Surrogate-model predictions

At the estimated r2SCAN+rVV10 level, Fm-3m Rh(111) on P6/mmm La10Si8O3(10-10) shows a work of separation per unit area of 3.8 J/m^2.

According to estimated r2SCAN+rVV10, a monoclinic Hf₂Te(100)/hexagonal Zr(101̄1) junction has a work of separation per unit area of 2.61 J/m^2.

According to estimated r2SCAN+rVV10, I-4 Zr3Te(110) on Pm-3m SrTiO3(110) (remark: this method failed a lab check: work of separation) has a work of separation per unit area of 2.5 J/m^2.

According to estimated r2SCAN+rVV10, a hexagonal WC(101̄0)/tetragonal FePt(001) junction has a work of separation per unit area of 4.95 J/m^2.

According to estimated r2SCAN+rVV10, Ba(110) on RuO₂(100) (remark: this method has passed no lab check, and failed one on pairs that react) has an interface separation energy of 3.25 J/m^2.

At the estimated r2SCAN+rVV10 level, an orthorhombic Ru₅Si₃(110)/cubic RbBr(110) junction (remark: this method failed a lab check: work of separation) shows a work of separation per unit area of 0.69 J/m^2.

At the estimated r2SCAN+rVV10 level, a rhombohedral RbLuO₂(0001)/trigonal La₂O₂S(0001) junction shows a work of separation per unit area of 0.22 J/m^2.

At the estimated r2SCAN+rVV10 level, CuZn(110) on CaWO₄(112) (remark: this method failed a lab check: a work of adhesion's change between two substrates) shows an interface separation energy of 0.55 J/m^2.

At the estimated r2SCAN+rVV10 level, Cmcm SrSn(001) on C2/m CoGe(110) shows a work of separation per unit area of 1.81 J/m^2.

According to estimated r2SCAN+rVV10, a tetragonal YSi₂(101)/tetragonal CrO₂(100) junction has a work of separation per unit area of 2.63 J/m^2.

According to estimated r2SCAN+rVV10, a trigonal PtSe₂(0001)/cubic Na₂Se(110) junction (remark: this method failed a lab check: work of separation) has a work of separation per unit area of 0.35 J/m^2.

According to estimated r2SCAN+rVV10, a B2 TiTc(100)/bcc Cr(100) junction has a work of separation per unit area of 4.93 J/m^2.

According to estimated r2SCAN+rVV10, I4/mcm Zr2Ni(101) on Fm-3m Cu(110) has a work of separation per unit area of 3.66 J/m^2.

According to estimated r2SCAN+rVV10, a hexagonal Zn(101̄0)/rosiaite-type PbSb₂O₆(101̄1) junction (remark: this method failed a lab check: work of separation) has a work of separation per unit area of 1.08 J/m^2.

According to estimated r2SCAN+rVV10, Cmcm ZrGe2(010) on Fm-3m Li2Te(111) (remark: this method failed a lab check: work of separation) has a work of separation per unit area of 0.84 J/m^2.

At the estimated r2SCAN+rVV10 level, P-3m1 CaMg2As2(0001) on P-3m1 BaMg2As2(0001) shows a work of separation per unit area of 1.61 J/m^2.

At the estimated r2SCAN+rVV10 level, C2/c Pd5B2(100) on Pmmn Cu3Sn(100) shows a work of separation per unit area of 2.81 J/m^2.

According to estimated r2SCAN+rVV10, a trigonal TiSe₂(0001)/cubic MgAu(110) junction has a work of separation per unit area of 1.01 J/m^2.

According to estimated r2SCAN+rVV10, Pnma LaYO3(001) on F-43m ScNiBi(110) has a work of separation per unit area of 2.06 J/m^2.

At the estimated r2SCAN+rVV10 level, a trigonal Ta₂C(011̄1)/hexagonal Zr₅Ge₃(101̄0) junction shows a work of separation per unit area of 3.6 J/m^2.

According to estimated r2SCAN+rVV10, Fm-3m Co2MnGe(100) on Fd-3m ZnCr2O4(100) (remark: this method failed a lab check: work of separation) has a work of separation per unit area of 2.8 J/m^2.

At the estimated r2SCAN+rVV10 level, a cubic InP(100)/cubic BaZrO₃(110) junction shows a work of separation per unit area of 0.73 J/m^2.

According to estimated r2SCAN+rVV10, a cubic MgS(100)/β-NaN₃(011̄2) junction has a work of separation per unit area of 0.53 J/m^2.

At the estimated r2SCAN+rVV10 level, a tetragonal CdSnP₂(100)/rhombohedral BaTiO₃(112̄0) junction shows a work of separation per unit area of 0.66 J/m^2.